ML-r²SCAN predicts that Al1 Cu3 Sc2 (#191) has a cohesive energy of 4.22 eV/atom.
ML-r²SCAN gives La3MgIn17SnAs2Rh (P21/c) a cohesive energy of 3.15 eV/atom.
ML-r²SCAN gives Ba2SnSiAs4 (C2/c) a cohesive energy of 3.75 eV/atom.
ML-r²SCAN predicts that Be4 Cu5 Zn1 (#83) has a cohesive energy of 3.67 eV/atom.
ML-r2SCAN+rVV10 predicts that As2 Ba6 Br13 Co1 Sb1 Sc6 (#73) has a cohesive energy of 4.40 eV/atom.
ML-r2SCAN+rVV10 predicts that mercury thiogallate (HgGa2S4) (#112) has a cohesive energy of 3.38 eV/atom.
ML-r²SCAN predicts that BaCa5Ni5PdPb3 (P4/nmm) has a cohesive energy of 3.57 eV/atom.
ML-r2SCAN+rVV10 gives K2Mg2ScInO6 (C2) a cohesive energy of 5.04 eV/atom.
ML-r²SCAN gives Ca1 Cu5 Si2 (#71) a cohesive energy of 4.07 eV/atom.
ML-r²SCAN predicts that VPd3Cu2 (P4/mmm) has a cohesive energy of 4.30 eV/atom.
ML-r²SCAN predicts that Mn1 Ni4 (#87) has a cohesive energy of 4.47 eV/atom.
ML-r²SCAN gives MgHf3N4 (Pmn21) a cohesive energy of 6.80 eV/atom.